Machine-learning estimates, not calculations

ML-HSE06 gives a Hf vacancy paired with an extra, interstitial Cu atom in monoclinic HfO2 (remark: shallow levels aren't counted) an energy of the +1/-1 transition below the conduction band bottom of 4.27 eV.
ML-predicted HSE06 predicts that the Se_C-O_i complex in 4H-SiC has a binding energy (positive if they attract) (Se_C(+2) + O_i(-2) → Se_C–O_i(0)) of 2.11 eV.
ML-predicted HSE06 gives a Ga atom occupying an Al site next to S in place of one O atom in α-Al2O3 an energy lowering upon pairing, Ga_Al(0) + S_O(+2) → Ga_Al–S_O(+2) of 0.29 eV.